Machine-learning estimates, not calculations

surrogate HSE06 gives Mg in place of one Ga atom next to interstitial N in β-Ga2O3 (C2/m) a fixed-charge binding energy (q = -2) of -0.22 eV.

ML-HSE06 predicts that copper in place of one hafnium atom paired with an iron interstitial in HfZrO4 (Pc) (an ordered alloy) (remark: shallow levels aren't counted) has a location of ε(+2/+1) above the valence band edge of 1.28 eV.

ML-predicted HSE06 gives one Nb atom in place of a host Si atom as a nearest neighbour of the Na-on-Si substitution in beta-Si3N4 (P63/m) a fixed-charge binding energy (q = 0) of 1.45 eV.

estimated r2SCAN predicts that Cr on interstitial sites, q = +6 in monoclinic ZrO2 has a kinetic barrier to long-range diffusion of 2.12 eV.

estimated HSE06 gives the W-on-Si substitution with the F_Si substitutional defect as its nearest neighbour in 3C-SiC (F-43m) (remark: shallow levels aren't counted) a transition level above valence band (0/-1) of 2.06 eV.

ML-predicted HSE06 gives the Ba_Ga-Zr_Ga complex in cubic GaAs (remark: shallow levels aren't counted) a ε(+2/+1) measured down from the conduction band edge of 1.34 eV.

ML-estimated HSE06 gives In on the Hf site next to a N atom at an interstitial site in monoclinic HfO2 a fixed-charge binding energy (q = +2) of 1.35 eV.

ML-HSE06 gives the nearest-neighbour configuration of the C_i defect and Y occupying one Al site in alpha-Al2O3 (remark: shallow levels aren't counted) a transition level for +1/0 relative to the VBM of 3.87 eV.

estimated HSE06 gives a Si_Y substitution paired with a Zn atom occupying an Y site in bixbyite Y2O3 (remark: shallow levels aren't counted) a position of the +1/0 level above the VBM of 1.2 eV.

ML-HSE06 predicts that Na in place of one W atom next to a Na interstitial in tungstenite (WS2) (P63/mmc) has a binding energy (positive if they attract) (Fermi level at the conduction band's bottom) of 1.61 eV.

surrogate HSE06 predicts that a Fe interstitial beside a Ga_Si substitution in orthorhombic Si2N2O has an equilibrium binding energy at mid-gap of 1.15 eV.

ML-HSE06 gives the Ta interstitial in the +2 charge state in SiGe (F-43m) (ordered zinc-blende) a rate-limiting migration barrier of 2.2 eV.

ML-HSE06 predicts that the F interstitial immediately neighbouring Sn substituting for Ga in wurtzite GaN has a binding energy (positive if they attract) (Sn_Ga(+1) + F_i(+1) → Sn_Ga–F_i(+2)) of -0.59 eV.

ML-r2SCAN gives migration of interstitial Pt in Cu2O (Pn-3m) (cuprite, charge +1) a migration barrier of 0.78 eV.

ML-estimated HSE06 predicts that Fe on Be moving with a neighbouring V_Be in charge state -2 in BeO (wurtzite) has a migration barrier of 2.16 eV.

ML-HSE06 predicts that a B_C substitution paired with interstitial Cu in C (Fd-3m) has a binding energy evaluated at mid-gap of 1.64 eV.

ML-HSE06 predicts that La occupying one Sn site and an extra H atom between lattice sites on neighbouring sites in rutile SnO2 has a neutral-state association energy of 2.91 eV.

ML-estimated HSE06 gives the nearest-neighbour configuration of Al on the B sublattice and the Lu_B substitutional defect in bulk hexagonal BN a binding energy when E_F lies at mid-gap of 0.26 eV.

surrogate HSE06 predicts that Br at a site normally held by O paired with the Cl interstitial at nearest-neighbour distance in rhombohedral LaAlO3 has a pair binding energy at total charge +1 of 0.33 eV.

ML-r2SCAN predicts that interstitial Fe atoms in charge state +3 in SiO2 (α-quartz) has a migration enthalpy of 0.25 eV.

ML-HSE06 gives a missing As atom beside a Mg_B substitution in cubic BAs a binding energy (positive if they attract) (between neutral defects) of 3.13 eV.

ML-estimated HSE06 gives the nearest-neighbour configuration of substitutional Nb on the Mo site and one P atom in place of a host Mo atom in bulk 2H-MoS2 (remark: shallow levels aren't counted) a transition level above valence band (-1/-2) of 0.7 eV.

estimated HSE06 predicts that the +2 state of Zn_Si–V_Si pair in Si (diamond-cubic) has a rate-limiting migration barrier of 1.28 eV.

surrogate HSE06 predicts that Sc on the Ce site paired with a Sn atom occupying a Ce site in ceria (CeO2) (Fm-3m) has a pair binding energy at total charge -1 of 0.24 eV.